Estimates from a network trained on simulations for known or invented materials (not calculations).

a-SiO₂/(In,Ba)Ox/a-HfO₂ (In:Ba = 75:25 in the interlayer) by ML-r2SCAN meta-GGA (remark: a learned potential made the glass; this method failed a lab check; the HfO2 is largely crystalline) => Vth shift -0.603 V